{"compound": "orthorhombic C1 Lu3 O2", "space_group": "Immm", "method": "ML-r2SCAN", "shear modulus μ [GPa]": 124}
{"compound": "Ag5Ge2Bi2TePd10", "space_group": "C2/m", "method": "ML-r2SCAN", "shear modulus μ [GPa]": 23.8}
{"compound": "hexagonal B2 C1 W2", "space_group": "P6₃/mmc", "method": "ML-r2SCAN", "shear modulus μ [GPa]": 249}
{"compound": "La3SnN", "space_group": "Cmcm", "method": "ML-r²SCAN+rVV10", "shear modulus μ [GPa]": 31.6}
{"compound": "K2Se", "space_group": "P63/mmc", "method": "ML-r²SCAN+rVV10", "shear modulus μ [GPa]": 10.3}
{"compound": "Mo2CoAs3", "space_group": "P21/m", "method": "ML-r2SCAN", "shear modulus μ [GPa]": 82}
{"compound": "tetragonal Mn1 Nd1 P1", "space_group": "P4/nmm", "method": "ML-PBEsol", "shear modulus μ [GPa]": 55}
{"compound": "tetragonal Ga4 Gd2 Ge2 Pd1", "space_group": "I4/mmm", "method": "ML-r2SCAN", "shear modulus μ [GPa]": 39.9}
{"compound": "rhombohedral Ba3 Na1 Nb1 O6", "space_group": "R3̄c", "method": "ML-r2SCAN", "shear modulus μ [GPa]": 45.6}
{"compound": "triclinic C16 Cr1 Ta8 Y7", "space_group": "P1̄", "method": "ML-r2SCAN", "shear modulus μ [GPa]": 163}
{"compound": "tetragonal Cs3 Ni1 Si7", "space_group": "P4/mbm", "method": "ML-r²SCAN+U", "shear modulus μ [GPa]": 14.4}
{"compound": "triclinic Cu7 O32 Ru1 V8", "space_group": "P1", "method": "ML-r²SCAN+U+rVV10", "shear modulus μ [GPa]": 45.8}
{"compound": "hexagonal N1 Zr2", "space_group": "P6₃/mmc", "method": "ML-r2SCAN", "shear modulus μ [GPa]": 71}
{"compound": "triclinic Cd1 Cu3 O7", "space_group": "P1̄", "method": "ML-r2SCAN", "shear modulus μ [GPa]": 30.6}
{"compound": "tetragonal Al5 Mn6 Si6", "space_group": "I4/mmm", "method": "ML-r²SCAN+rVV10", "shear modulus μ [GPa]": 140}
{"compound": "monoclinic Al1 Bi1 O6 Ti2", "space_group": "P2₁/c", "method": "ML-r²SCAN+rVV10", "shear modulus μ [GPa]": 83}